Values estimated by a neural network for known or invented materials:

| Compound | Space group | Case | Functional | Remark | Result |
|---|---|---|---|---|---|
| Mo(110) on CaSnO3(001) (orthorhombic perovskite structure) | - | - | ML-r2SCAN+rVV10 with HSE06 band edges | - | Schottky barrier Φ_n 0.17 eV |
| Y3Fe2P3Se14 | C2/m, #12 | at 300 K | ML-r2SCAN+rVV10 | - | κ_L (isotopically pure) 0.80 W/(m K) |
| Ag3PSeO3 | R3c, #161 | Y_Ag | ML-HSE06 | further charges may be stable | ε(+/0) − E_v 1.61 eV |
| bilayer WCu2Se4 | - | - | ML-r2SCAN+rVV10 | this method failed a lab check | work of separation 0.311 J m-2 |
| Ba0.5Ca0.5Hf0.25Sn0.75O3/KTa0.5Sb0.5O3 interface grown on Ba0.5Pb0.5TiO3(001) | - | - | an ML model of a dielectric-dependent hybrid + SOC | this method failed a lab check | hole barrier from the first layer into the second layer -0.08 eV |
| Be(0001)/MgO(110) | - | - | ML-r2SCAN+rVV10 | this method failed a lab check | work of separation 1.88 J m-2 |
| amorphous Si27.2Na9.7Ba1.9O61.2 | - | - | ML-r²SCAN | a learned potential made the glass | ε_s 5.57 |
| La8Ni2IrRu2Rh | Ibam | (120) surface | ML-r²SCAN | - | electron work function 2.58 eV |
| amorphous Si23.3K8P3.8Na3.1O61.8 | - | - | ML-r2SCAN+rVV10 | a learned potential made the glass | formation energy E_f -2.78 eV per atom |
| 6H-SiC(0001)–PdSb interface | - | - | ML-r²SCAN | - | γ_int 1.41 J m-2 |
| SrBi2Ta2O9 | Cmc21 | at 300 K | ML-r²SCAN | - | κ_L (isotopically pure) 1.61 W/(m K) |
| CdC10N2H8Br2 | Cmmm, #65 | - | ML-r2SCAN+rVV10 | - | effective hole mass 1.75 m0 |